Learned estimates of DFT results for real and hypothetical materials (not first-principles results):

Calculations on a dilute solid solution of manganese in fcc Pd with ML-r2SCAN meta-GGA yield a heat of solution from its element of -1.64 eV. Calculations on C₁₂H₁₄I₆N₂ in P-1 with ML-r²SCAN+rVV10 yield an electron effective mass of 2.37 m_e. Calculations on RbNaHfO3 in C2/c with ML-HSE06 hybrid DFT (remark: without LO-TO splitting) yield a highest zone-center phonon of 742 cm-1. With ML-r²SCAN+rVV10, we obtain for a (101)-oriented surface of Cs₂ZnO₂ in P-42₁m an ionization potential of 2.30 eV.